a-SiO₂/a-HfO₂ interface with Sr–Sn oxide interlayer (cation ratio 50:50)
functional: ML-r²SCAN
remark: a learned potential made the glass; this method failed a lab check; the HfO2 is largely crystalline
Vth change: -0.636 V

monoclinic Pd₅B₂ (100) on top of cubic BeSe (100)
functional: ML-r²SCAN+rVV10 with HSE06 band edges
remark: this method failed a lab check
n-type barrier height: 2.03 eV

hexagonal Zr (10-11) on top of orthorhombic Al₂TiO₅ (011)
functional: ML-r²SCAN+rVV10 with HSE06 band edges
remark: this method failed a lab check
n-type barrier height: 0.47 eV

Si (110) contacted by Zr₃In, with As segregation
functional: ML-r²SCAN
interfacial energy γ: -0.45 J m⁻²

RuAl (110)/B-terminated ScB₂ (0001)
functional: ML-r²SCAN+rVV10
remark: this method failed a lab check
interface separation energy: 5.26 J m⁻²

Co₂Tb₃Ge₄ (#12), (101) facet
functional: ML-GGA-PBEsol
surface energy γ: 1.29 J m⁻²

FeCoTe₄ (2L)
functional: ML-r²SCAN+rVV10
remark: this method failed a lab check
separation energy per unit area: 0.566 J m⁻²

Ga₄Si₄Pt₁₅Au₅ (#134)
functional: ML-r²SCAN
shear modulus: 52 GPa

bcc tantalum metal, isolated Se impurity
functional: ML-r²SCAN
solution energy referenced to the solute's elemental chemical potential: 0.08 eV

Ca₃₅B₅₇H₈ glass (at.%, density 2.849 g/cm³)
functional: ML-r²SCAN+rVV10
remark: a learned potential made the glass
ΔE_f: -0.03 eV/atom

amorphous Ge38Te24Se38
functional: ML-r²SCAN+rVV10
remark: a learned potential made the glass
density: 4.80 g/cm3

InPt₅As (#123)
functional: ML-r²SCAN
intraband plasma frequency: 3.06 eV